Properties predicted by machine learning for known or invented materials (not simulated directly).

## Al2O3–La2O3–WO3 glass (48.3 mol% Al2O3, 21.2 mol% La2O3, 30.5 mol% WO3)
ML-r2SCAN+rVV10 results
remark: a learned potential made the glass
modulus of elasticity: 90 GPa

## Co4Mg2CAs (P4mm)
ML-r2SCAN results
predicted energy band gap: 0.00 eV

## InFe3PdRh3Au (I-4m2), (001) slab
ML-r2SCAN results
WF: 4.54 eV

## Ba3Fe3Te4RhO17 (Pm), at 300 kelvin
ML-r2SCAN+U results
lattice contribution to thermal conductivity in the isotopically pure limit: 2.07 W/(m K)

## Td-WTe2 contact to 1L-GeS
ML-r2SCAN+rVV10 results
ideal work of separation (unrelaxed): 0.30 J m⁻²

## Si in Ni at 500 K
ML-r2SCAN results
GB segregation free energy: -0.41 eV

## LaPu2Si2Ni2Ag2 (Amm2), (011) slab
ML-RPBE results
RPBE-calculated oxygen adsorption energy ΔE_O*: -1.96 eV

## 4H-SiC/a-Sr0.8Mg0.2O interface
ML-r2SCAN with hybrid band edges results
remark: a learned potential made the glass; this method failed a lab check
electron injection barrier: -0.48 eV

## Tb2O3 (Ia-3)
ML-r2SCAN results
effective mass (holes): 4.7 mₑ

## Li3In7 (Im-3m), (211) slab
ML-r2SCAN results
E_surf: 0.46 J m⁻²

## Ge0.90625Sn0.09375/MgS0.875Te0.125 on GaAs(110)
ML-HSE06 + SOC results
remark: this method failed a lab check
conduction-band edge of MgS0.875Te0.125 above that of Ge0.90625Sn0.09375: 0.60 eV

## Pd2Ga/c-BN(110) Schottky contact
ML-r2SCAN with HSE06 band edges results
remark: this method failed a lab check
Ec − EF at the interface: 2.49 eV

## Si0.46Al0.41La0.13O1.48N0.16 glass
an ML model of a learned potential results
specific mass: 3.20 g/cm³

## Ni3P (Cmcm)
ML-r2SCAN results
remark: without LO-TO splitting
highest Γ-point phonon frequency: 424 1/cm

## tetragonal LaCuOSe(101)/α-CdP2(100) junction
ML-r2SCAN+rVV10 results
remark: this method failed a lab check
work per unit area to separate the interface into two free surfaces: 0.78 J m⁻²

## PtSeO4 (Pnma), (210) slab
ML-r2SCAN+U results
E_surf: 0.57 J m⁻²

## a-HfO2–crystalline MoW interface, with 4.5 O/nm² at the interface
ML-r2SCAN results
remark: a learned potential made the glass
work of separation W_sep without relaxation: 2.99 J m⁻²

## MnCdF5·2H2O (Imma)
ML-r2SCAN+U and HSE06 results
ε(0): 6.07

## β-NaFeO2-type LiGaO2(010) covered by Ni(111)
ML-r2SCAN+rVV10 with HSE06 band edges results
Ec − EF at the interface: 1.68 eV

## V3Ge/β-Ga2O3(100) Schottky contact
ML-r2SCAN results
energy per unit interface area: 0.28 J m⁻²

## SrSb3S6 (P21/m)
ML-r2SCAN+rVV10 results
E_form: -0.70 eV/atom

## V2H/InGaAs2(001) Schottky contact
ML-r2SCAN with HSE06 band edges results
remark: this method failed a lab check
Ec − EF at the interface: -0.05 eV

## monoclinic Nb2O5(100)/cubic ZnS(110) junction
ML-r2SCAN+rVV10 with HSE06 band edges results
valence-band edge of Nb2O5 above that of ZnS: -2.23 eV

## Mg2CrWO6 (P1)
ML-r2SCAN+U and HSE06 results
ε(0): 16.2